{"formula": "TiAl(101) on Pd2Si(10−11) (Fe2P structure)", "xc": "ML-r²SCAN+rVV10", "remark": "this method failed a lab check", "work of separation [J/m²]": 3.2}
{"formula": "Ga2O3(100) (β-gallia structure) with a Tl(0001) overlayer", "xc": "ML-r²SCAN+rVV10", "remark": "this method failed a lab check", "work of separation [J/m²]": 0.5}
{"formula": "LaScO3(010) (orthorhombic perovskite type) with a TiN(001) overlayer", "xc": "ML-r²SCAN+rVV10", "remark": "this method failed a lab check", "work of separation [J/m²]": 1.7}
{"formula": "AgMg(110) on SrF2(110) (fluorite structure)", "xc": "ML-r²SCAN+rVV10", "remark": "this method failed a lab check", "work of separation [J/m²]": 0.6}